Surrogate-model predictions

Within ML-r2SCAN+rVV10, cubic SrS(100)/half-Heusler NbFeSb(110) is found to have a work of separation W_sep of 0.83 J m-2.
B2 NdHg(111)/pyrite-type PdSb2(100) was studied in ML-r2SCAN+rVV10, where its work of separation W_sep equals 1.95 J m-2.
Within ML-r2SCAN+rVV10, cubic FeRh(111)/cubic PbSe(100) (remark: this method failed a lab check: work of separation) is found to have a work of separation W_sep of 1.63 J m-2.
Within ML-r2SCAN+rVV10, an Au(001)/VSi2(0001) (C40 type) stack (remark: this method has passed no lab check, and failed one on pairs that react) is found to have a work of separation W_sep of 2.62 J m-2.
Within ML-r2SCAN+rVV10, R-3c Cr2O3(0001) on R-3c AlF3(10-11) is found to have a work of separation W_sep of 1.09 J m-2.
P42/mnm IrO2(110) on I4/m Ta4N5(001) was studied in ML-r2SCAN+rVV10, where its work of separation W_sep equals 3.75 J m-2.
tetragonal MoO2(101)/rhombohedral RbTmS2(10-14) was studied in ML-r2SCAN+rVV10 (remark: this method failed a lab check: work of separation), where its work of separation W_sep equals 1.01 J m-2.
Within ML-r2SCAN+rVV10, a Pd(001)/IrO2(101) (rutile type) stack (remark: this method has passed no lab check, and failed one on pairs that react) is found to have a work of separation W_sep of 2.52 J m-2.
tetragonal Nb5Si3(100)/rhombohedral NiTiO3(10-11) was studied in ML-r2SCAN+rVV10 (remark: this method failed a lab check: work of separation), where its work of separation W_sep equals 2.73 J m-2.
Within ML-r2SCAN+rVV10, orthorhombic TiGe2(010)/tetragonal Ta2Si(112) is found to have a work of separation W_sep of 3.91 J m-2.
hexagonal HfB2(11-20)/cubic ZrIr3(110) was studied in ML-r2SCAN+rVV10, where its work of separation W_sep equals 5.53 J m-2.
cubic ScB12(111)/rhombohedral MgTiO3(0001) was studied in ML-r2SCAN+rVV10 (remark: this method failed a lab check: work of separation), where its work of separation W_sep equals 1.24 J m-2.